Estimates, from a fitted model

Columns: ML-estimated C44 [GPa]; ML-estimated Knoop hardness [GPa]; ML-estimated melting temperature [K]; ML-estimated Hill shear modulus [gigapascals]
Fe$_{0.3}$Cu$_{0.7}$ = 74 2.4 1240 50
Mg$_2$GeSi$_2$ = 30 4.2 1022 33.4
Ti0.29Ge1.71 = 53 4.7 897 61
Ti0.16Nb0.952B1.84 = 230 28 3189 220
Al0.8Co6.32W0.704O0.176 = 140 5.4 1494 92
Ag0.9In0.1 (Fm-3m) = 41 1.7 1102 27.0
AlIO$_3$ = 25 7.6 1054 36.3
Mg$_4$Al$_4$Ge$_5$ = 25 3.0 976 28.3
Li$_5$ZnCl$_7$ = 19 0.74 756 16.2
PbCa$_{0.08}$Ta$_{0.92}$O$_3$ = 61 5.6 1579 63
Fe1.03Ni2.97 = 120 1.6 1666 86
SeC = 2.1 1.3 312 3.92
Mg0.7Co0.3 (Fm-3m) = 35 3.3 952 33.5
Sr$_3$Al$_2$Si$_3$S$_{12}$ = 25 3.6 1373 24.9
Zr$_{0.94}$Ce$_{0.06}$O$_2$ = 71 11 2490 83
GdAl4Co = 73 5.7 1449 69
TiCO3 = 29 5.4 1085 38.9
Re$_{0.92}$Pt$_{0.08}$ = 190 7.8 3097 192
Ba$_7$H$_{12}$Cl$_2$ = 18 1.9 1159 18.2
Ho$_{0.8}$Dy$_{0.2}$ = 26 0.54 1563 25.7
Ca$_3$CoI$_3$F$_5$ = 12 2.2 1126 16.0
PrV2Co10 (I4/mmm) = 73 6.0 1455 63
SrAg$_3$I$_2$Cl$_3$ = 8 0.50 730 8.8
TaS$_4$ = 10 2.2 1012 14.5